# A fitted model's guesses for materials that may not exist (not first-principles results)

Compound & Space group & Case & Functional & Remark & Formation energy with the Fermi level at midgap [eV] \\
\hline
PtSiSb & No. 61 & $\mathrm{Al_{Sb}}$ center, in the growth that favours it most & ML-r2SCAN with HSE06 band edges & further charges may be stable & 1.23 \\